Machine-learning estimates, not calculations

rock-salt MgO, La–C defect pair (La_Mg–Cᵢ) by ML-estimated HSE06 => binding energy (positive if they attract) (La_Mg(+1) + C_i(+2) → La_Mg–C_i(+3)) -0.73 eV
c-Si, Ru–N defect pair (Ru_Si–Nᵢ) by surrogate HSE06 => binding energy (positive if they attract) (between neutral defects) 1.57 eV